# Output of a DFT surrogate for possibly hypothetical materials (not first-principles results)

ML-DFT-r2SCAN run on AlCa2NSb (P4/mmm) finished: atomisation energy per atom = 3.93 eV/atom